Output of a DFT surrogate for materials that may not exist

We ran ML-DFT-r2SCAN on Rb2HgCl4 (I4/mmm, no. 139) and found that its G-modulus is 7.1 GPa.
We ran ML-DFT-r2SCAN on Ru4Sn3 (I4/mmm, no. 139) and found that its G-modulus is 86 GPa.